# Predictions of a model fitted to DFT for possibly hypothetical materials

When Mo2HgTaCa5N8 (P31, trigonal) is calculated with ML-r²SCAN, the predicted band gap is 0.00 eV.
We ran ML-r²SCAN on Zr2TiC2S (P63/mmc, hexagonal) and found that its predicted band gap is 0.00 eV.
When TaIrTi6Sr16O32 (P-1, triclinic) is calculated with ML-r2SCANh, the predicted band gap is 1.95 eV.
When ClFe3 (P63/mmc) is calculated with ML-r²SCAN, the predicted band gap is 0.00 eV.